At the ML-r2SCANh level, CdSnB₂As₃P (No. 2) shows a high-frequency dielectric constant ε_∞ of 11.7.
According to ML-HSE06, La3Y5O12 (Ia-3d) has a high-frequency dielectric constant ε_∞ of 3.62.
According to ML-HSE06, LaBiV2O8 (P-1) has a high-frequency dielectric constant ε_∞ of 4.51.
At the ML-r2SCAN+U and HSE06 level, P₂Co₃O₈ (No. 157) shows a high-frequency dielectric constant ε_∞ of 3.07.
At the ML-r2SCAN level, ordered CsIn₀.₂₅Ga₀.₇₅Se₂ (No. 9) shows an electronic part of the relative permittivity at the r²SCAN level of 4.50.
At the ML-HSE06 level, CsAcF₄ (No. 123) shows a high-frequency dielectric constant ε_∞ of 2.24.
According to ML-r2SCAN and r2SCAN+rVV10, Ag₂CdGeTeSe₃ (No. 12) has a high-frequency dielectric constant ε_∞ of 9.7.
At the ML-HSE06 level, BaSn4(PO4)6 (R-3) shows a high-frequency dielectric constant ε_∞ of 2.70.
At the ML-r2SCAN level, Sr₂SiS₈O₂₈ (No. 14) shows a high-frequency dielectric constant ε_∞ of 2.37.
According to ML-r2SCAN and r2SCAN+rVV10, HgGeSe₃ (No. 162) has a high-frequency dielectric constant ε_∞ of 9.5.
At the ML-r2SCAN level, Zn₂Ti₃Nb₂O₁₃ (No. 14) shows an electronic part of the relative permittivity at the r²SCAN level of 5.73.
At the ML-HSE06 level, LiHf₂AgCl₅F₅ (No. 15) shows a high-frequency dielectric constant ε_∞ of 2.68.
At the ML-HSE06 level, cordierite (Mg₂Al₄Si₅O₁₈) shows a high-frequency dielectric constant ε_∞ of 2.29.
According to ML-r2SCAN+U and HSE06, Ba₂CrNbO₆ (No. 225) has a high-frequency dielectric constant ε_∞ of 4.92.
According to ML-r2SCAN, LiHf₂Zn₄P₂N₉ (No. 5) has a high-frequency dielectric constant ε_∞ of 5.63.
At the ML-r2SCAN and r2SCAN+rVV10 level, Ba4Ga4GeSe12 (P-421c) shows a high-frequency dielectric constant ε_∞ of 5.85.